Estimated by a model fitted to DFT

At the surrogate HSE06 level, Ta substituting for Al and Ga substituting for Al side by side in θ-Al2O3 (remark: shallow levels aren't counted) shows a +1/0 ionization level above the VBM of 4.93 eV.
At the estimated HSE06 level, a complex of a C_Si substitution and a Li atom at an interstitial site in β-Si3N4 shows a neutral complex dissociation energy of 2.87 eV.
At the ML-estimated HSE06 level, the B_Hf-In_Hf pair in monoclinic HfO2 in P21/c shows a binding energy (positive if they attract) (between neutral defects) of 1.3 eV.
At the surrogate HSE06 level, the 1NN complex of an extra Mn atom between lattice sites with P on the Si sublattice in silicon shows a complex binding energy with E_F at mid-gap of -0.28 eV.
At the ML-estimated HSE06 level, a nearest-neighbor pair of a germanium atom occupying a carbon site and beryllium substituting for silicon in 4H-SiC shows a reaction energy gain for Be_Si(-2) + Ge_C(0) → Be_Si–Ge_C(-2) of 0.55 eV.
At the ML-predicted HSE06 level, Ag replacing a Ga atom paired with N at a Ga site in wurtzite GaN shows a binding energy (positive if they attract) (Ag_Ga(0) + N_Ga(+2) → Ag_Ga–N_Ga(+2)) of 1.17 eV.
At the ML-HSE06 level, Nb at a Ga site next to a Cl atom at an interstitial site in β-Ga2O3 (remark: shallow levels aren't counted) shows a transition level below conduction band (0/-1) of 0.35 eV.